Machine-learned estimates follow: all values approximate what the named method would give, and none is a calculation or measurement. Some random noise has been added.

The short answer is that the ML-estimated HSE06 pair binding energy (neutral charge states, negative if unbound) for the first-neighbour pair formed by S substituting for Mo and an adsorbed Co atom in monolayer MoTe2 is about 2.6 eV.
In the case of the nearest-neighbour configuration of one Pd atom in place of a host Mo atom and Y at a site normally held by Mo in monolayer MoS2, the pair dissociation energy (energy needed to split the neutral pair into isolated neutral defects) from ML-estimated HSE06 is about 1.2 eV.
ML-estimated HSE06 predicts the neutral complex binding energy for one Au atom in an interstitial position taken up by the O vacancy in Cu2O to be 2.03 eV.
For the defect binding energy (pair and separate parts all uncharged, positive means bound) for one Zr atom in place of a host Hf atom directly beside Na on the Si sublattice in HfSiO4 (I41/amd), the ML-estimated HSE06 value is about 0.7 eV.
Note on a single N adatom and Ca occupying one W site side by side in monolayer WSe2: binding energy (separated minus paired, all defects neutral) with ML-estimated HSE06 is 0.6 eV.
According to ML-estimated HSE06, the binding energy (energy released when two neutral defects form a neutral pair) for As at a site normally held by S paired with O at a site normally held by S at nearest-neighbour distance in ZnS equals 0.4 eV.
Within ML-estimated HSE06, the complex binding energy (sum of the two neutral formation energies minus that of the neutral pair) for the Ru interstitial paired with a single Ag interstitial at nearest-neighbour distance in α-Al2O3 comes to 0.1 eV.
In ML-estimated HSE06, the neutral-pair binding energy associated with the nearest-neighbour configuration of Y occupying one Ga site and the S_i defect in wurtzite GaN is 0.88 eV.
If you need the pair binding energy (neutral charge states, negative if unbound) for the 1NN complex of a vacancy left by a missing N atom with interstitial Mo in wurtzite AlN, ML-estimated HSE06 gives about 4.0 eV.
Using ML-estimated HSE06, we find that the binding energy (energy released when two neutral defects form a neutral pair) for the nearest-neighbour configuration of an interstitial Nb atom and an interstitial Mn atom in 4H-SiC is 1.83 eV.
For the Mo adatom paired with an adsorbed Zr atom at nearest-neighbour distance in monolayer MoTe2, the neutral-state binding energy expected from ML-estimated HSE06 is 2.11 eV.
Using ML-estimated HSE06, we find that the binding energy (drop in energy from two distant neutral defects to one neutral pair) for an empty Si lattice site directly beside Br at a site normally held by O in SiO2 (P3221) is 6.4 eV.
Checked the ML-estimated HSE06 pair binding energy (energy of the isolated neutral defects minus that of the neutral pair) for the first-neighbour pair formed by one Sc atom in an interstitial position and In substituting for Cd in zinc-blende CdTe and got 0.83 eV.
The ML-estimated HSE06 binding energy (cost of moving the two defects far apart, all species neutral) for a vacant La site and substitutional Si on the Al site in adjacent positions in the rhombohedral LaAlO3 lattice is 4.1 eV.
Question: For a single Au atom replacing Si next to S occupying one O site in Si2N2O (Cmc21), what is the pair binding energy (energy of the isolated neutral defects minus that of the neutral pair) in ML-estimated HSE06? Answer: 1.64 eV.
Result for a single Zr interstitial next to Ga substituting for Al in LaAlO3, ML-estimated HSE06 level, pairing energy (isolated neutral defects minus neutral pair, positive if bound): 0.5 eV.
Our ML-estimated HSE06 estimate of the neutral complex binding energy for a complex of the N interstitial and Te on the O sublattice at nearest-neighbour separation in In2O3 is 0.9 eV.
Evaluating the neutral-pair binding energy (positive when the pair is more stable than its separate neutral parts) for substitutional Re on the Zn site next to a single Ga vacancy in InGaZnO4 (P2/m) with ML-estimated HSE06 gives about 5.13 eV.
